formula  space group  system  functional  remark  result
Br6CoPd  P21  -  ML-r²SCAN  -  hole mass 4 m_e
C3Nb2Zr2  C2/m  (20-1) surface plane  ML-RPBE  -  adsorption energy of O by RPBE -2.3 eV
Li2Pt(OH)6·2H2O  P21/c  -  ML-r2SCAN+rVV10  without LO-TO splitting  highest zone-center phonon 3612 cm-1
Ag3AsSe4  Pmn21  (010) surface plane  ML-r²SCAN  -  ionization potential 5.4 eV
InMoO3Sn  Im-3  -  ML-r²SCAN  -  estimated band gap 0.0 eV
silver indium disulfide  P63cm  neutral S vacancy, S-rich  ML-r2SCAN+rVV10  -  formation energy 1.9 eV
LaGaxSc1−xO3 (x = 0.75)/NaSbO3 heterojunction, strained to BiAl0.5Lu0.5O3 (001)  -  -  an ML model of a dielectric-dependent hybrid + spin-orbit coupling  this method failed a lab check  hole barrier from the first layer into the second 0.7 eV
cubic Lu2Ti2O7 (100) grown on wolframite NiWO4 (010)  -  -  ML-r2SCAN+rVV10  this method failed a lab check  work of separation 1.1 J/m²
GaN (000-1) covered by Rh2Si  -  -  ML-r²SCAN  -  interface energy 1.8 J/m²
amorphous Zr77Si14Sr9 oxynitride with 6% N  -  -  ML-r2SCAN with HSE06's shift  a learned potential made the glass; this method failed a lab check  estimated Tauc gap 4.4 eV
Cu3LiO18P6  P-6m2  -  ML-r²SCAN  -  plasma frequency 0.6 eV
AlSb (001) covered by Y5Ge3  -  -  ML-r²SCAN  -  interface energy -0.2 J/m²
ErAsSn  Pnma  neutral Sn vacancy, Sn-rich  ML-r²SCAN  -  formation energy 0.8 eV
Fe5Na3O12  I41/acd  -  ML-r2SCAN+U  -  plasma frequency 0.8 eV
Ba3MgTe4  P4/mmm  (111) surface, from the bulk band edges  ML-HSE  -  ionization potential 4.5 eV
amorphous Ge20As5Se75  -  -  an ML model of a learned potential  -  density 4.0 g/cm³
Ga2O3–Al2O3–SrO glass (55.3 mol% Ga2O3, 20.2 mol% Al2O3, 24.6 mol% SrO)  -  -  ML-r²SCAN  a learned potential made the glass  formation energy -2.6 eV/atom
ZnTe (110) covered by TiPdGe  -  -  ML-r²SCAN  -  interface energy 0.9 J/m²
ZrSi2 (001) (C49 type)/TiN (001) interface  -  -  ML-r2SCAN+rVV10  this method failed a lab check  work of separation 1.6 J/m²
Ta2O5–BaO–TiO2–ZrO2 glass (50.4 mol% Ta2O5, 31.6 mol% BaO, 10.5 mol% TiO2, 7.5 mol% ZrO2)  -  -  ML-r2SCAN+rVV10  a learned potential made the glass  formation energy -3.2 eV/atom
BeFeO7P2  P21  -  ML-r2SCAN+U  -  shear modulus 50 GPa
Pb2RuI6  P-31m  -  ML-r2SCAN+rVV10  without LO-TO splitting  highest zone-center phonon 161 cm-1
TiS2–monolayer PbI2 interface  -  -  ML-r2SCAN+rVV10  -  unrelaxed work of separation 0.2 J/m²
SiO2–SrO glass (74 mol% SiO2, 26 mol% SrO)  -  -  ML-r²SCAN  a learned potential made the glass  formation energy -3.0 eV/atom